Estimates for ideal, clean interfaces

Compound & Functional & Remark & Interfacial work of separation [J m-2] \\
\hline
Fm-3m Al(100) on Pm-3m FeCo(110) & surrogate r2SCAN+rVV10 & - & 4.07 \\
SrMg (110) [Pm-3m] deposited on B2O3 (01-11) [P3121] & surrogate r2SCAN+rVV10 & this method failed a lab check: work of separation & 0.67 \\
HfB2 (10-11) [P6/mmm] deposited on Y5Ge3 (10-10) [P63/mcm] & surrogate r2SCAN+rVV10 & - & 3.1 \\
interface between La (111) and Si-terminated X1 oxyorthosilicate-structured La2SiO5 (010) & surrogate r2SCAN+rVV10 & this method failed a lab check: a work of adhesion's change between two substrates & 1.14 \\